# Machine-learning estimates for materials that may not exist (not simulated directly)

- amorphous Sn51Zn26Al23 oxide: ML-r2SCAN+rVV10 (remark: a learned potential made the glass) density 5.8 g/cm³
- glassy 57K2O–43Al2O3 (mol%): ML-r2SCAN+rVV10 (remark: a learned potential made the glass) density 2.7 g/cm³